ZnxCd1−xSe (x = 0.4375)–Hg0.0625Zn0.9375Se0.9375Te0.0625 heterointerface, pseudomorphic on GaAs(001) by ML-HSE06 + spin-orbit coupling (remark: this method failed a lab check) → hole barrier from the first layer into the second -0.09 eV
Al0.6875Ga0.3125P0.375Sb0.625–InP heterointerface, pseudomorphic on GaAs(001) by ML-HSE06 + spin-orbit coupling (remark: this method failed a lab check) → hole barrier from the first layer into the second 0.70 eV